ML-r²SCAN+rVV10 predicts that Im-3m Li(100) on Fm-3m RbCl(110), fit 4 (remark: this method failed a lab check) has an ideal work of separation of 0.27 J m-2.
ML-r²SCAN+rVV10 gives monoclinic Pd₅B₂ (100) grown on 1T-PtTe₂ (0001) (remark: this method failed a lab check) an ideal work of separation of 1.61 J m-2.
ML-r²SCAN+rVV10 gives orthorhombic As₂O₅ (100) grown on hexagonal Ru (0001) (remark: this method failed a lab check) an ideal work of separation of 2.31 J m-2.
ML-r²SCAN+rVV10 gives cubic Li₂S (111) grown on cubic SrTiO₃ (100), lattice match 3 (remark: this method failed a lab check) an ideal work of separation of 0.93 J m-2.
ML-r²SCAN+rVV10 predicts that P-3m1 Ge2Sb2Te5(0001) on P2/c MgWO4(010) (remark: this method failed a lab check) has an ideal work of separation of 0.31 J m-2.
ML-r²SCAN+rVV10 predicts that trigonal SrMg₂Bi₂ (101̄1) grown on TiO₂ (101) (I4₁/amd) (remark: this method failed a lab check) has an ideal work of separation of 0.84 J m-2.
ML-r²SCAN+rVV10 predicts that marcasite-type NiSb₂ (101) grown on hexagonal BaAg₅ (101̄0) (remark: this method failed a lab check) has an ideal work of separation of 1.53 J m-2.
ML-r²SCAN+rVV10 gives rhombohedral As (0001) grown on monoclinic Lu₂WO₆ (101) (remark: this method failed a lab check) an ideal work of separation of 0.42 J m-2.
ML-r²SCAN+rVV10 predicts that Pm-3m KHgF3(110) on I4/mmm Ba4As2O(001) (remark: this method failed a lab check) has an ideal work of separation of 1.62 J m-2.
ML-r²SCAN+rVV10 gives trigonal MgCl₂ (0001) grown on triclinic In₄Sn₃O₁₂ (001) (remark: this method failed a lab check) an ideal work of separation of 0.28 J m-2.
ML-r²SCAN+rVV10 predicts that trigonal PtSe₂ (0001) grown on half-Heusler NbFeSb (110) (remark: this method failed a lab check) has an ideal work of separation of 1.34 J m-2.
ML-r²SCAN+rVV10 predicts that R-3m CdCN2(01-12) on C2/c NdNbO4(110) (remark: this method failed a lab check) has an ideal work of separation of 0.95 J m-2.
ML-r²SCAN+rVV10 predicts that cubic TmAu (100) grown on hexagonal Ru (0001) (remark: this method failed a lab check) has an ideal work of separation of 3.99 J m-2.
ML-r²SCAN+rVV10 gives cubic RhSi (110) grown on tetragonal CaMoO₄ (001) (remark: this method failed a lab check) an ideal work of separation of 0.69 J m-2.
ML-r²SCAN+rVV10 predicts that cubic PtAl (111) grown on hexagonal Ba₄Ta₂O₉ (101̄2) (remark: this method failed a lab check) has an ideal work of separation of 1.47 J m-2.
ML-r²SCAN+rVV10 predicts that monoclinic ZrSe₃ (001) grown on rhombohedral Y₆WO₁₂ (011̄2) (remark: this method failed a lab check) has an ideal work of separation of 0.46 J m-2.
ML-r²SCAN+rVV10 gives cubic Si (100) grown on rutile IrO₂ (110) (remark: this method failed a lab check) an ideal work of separation of 3.47 J m-2.
ML-r²SCAN+rVV10 predicts that cubic NaCl (110) grown on tetragonal LuPO₄ (100) (remark: this method failed a lab check) has an ideal work of separation of 0.75 J m-2.
ML-r²SCAN+rVV10 gives cubic BaSe (100) grown on rock-salt HoAs (100) (remark: this method failed a lab check) an ideal work of separation of 0.70 J m-2.
ML-r²SCAN+rVV10 predicts that stannite Cu₂CdGeTe₄ (103) grown on hexagonal ZnO (112̄0) (remark: this method failed a lab check) has an ideal work of separation of 0.71 J m-2.
ML-r²SCAN+rVV10 gives C2/m Ni3Sn4(100) on P63mc AlN(0001)A, fit 3 (remark: this method failed a lab check) an ideal work of separation of 2.89 J m-2.
ML-r²SCAN+rVV10 gives cubic SiGe (110) grown on trigonal MgAl₂C₂ (101̄1) (remark: this method failed a lab check) an ideal work of separation of 1.12 J m-2.
ML-r²SCAN+rVV10 predicts that P63/mmc Ru(10-10) on Fm-3m Au(111) (remark: this method failed a lab check) has an ideal work of separation of 3.35 J m-2.
ML-r²SCAN+rVV10 predicts that cubic Mo₃Ga (100) grown on tetragonal CrO₂ (100) (remark: this method failed a lab check) has an ideal work of separation of 3.46 J m-2.
ML-r²SCAN+rVV10 gives tetragonal Mo₅Ge₃ (100) grown on orthorhombic AlO₂H (100) (remark: this method failed a lab check) an ideal work of separation of 0.79 J m-2.
ML-r²SCAN+rVV10 gives rhombohedral BaTiO₃ (112̄0) grown on orthorhombic GeS (100) (remark: this method failed a lab check) an ideal work of separation of 0.50 J m-2.
ML-r²SCAN+rVV10 predicts that P4/mmm CuAu(101) on Pbam Ru5Si3(110) (remark: this method failed a lab check) has an ideal work of separation of 3.32 J m-2.
ML-r²SCAN+rVV10 gives tetragonal ZnGeP₂ (100) grown on cubic TiCoSb (100), lattice match 2 (remark: this method failed a lab check) an ideal work of separation of 2.21 J m-2.
ML-r²SCAN+rVV10 predicts that bcc W (110) grown on monoclinic Te₂O₅ (001), lattice match 2 (remark: this method failed a lab check) has an ideal work of separation of 3.11 J m-2.
ML-r²SCAN+rVV10 predicts that trirutile Bi₂MgO₆ (100) grown on trigonal SrMg₂Sb₂ (101̄1), lattice match 2 (remark: this method failed a lab check) has an ideal work of separation of 2.56 J m-2.
ML-r²SCAN+rVV10 gives cubic Ar (111) grown on tetragonal TlInSe₂ (100) (remark: this method failed a lab check) an ideal work of separation of 0.12 J m-2.
ML-r²SCAN+rVV10 predicts that fcc Ni (111) grown on tetragonal VNi₃ (112), lattice match 2 (remark: this method failed a lab check) has an ideal work of separation of 5.30 J m-2.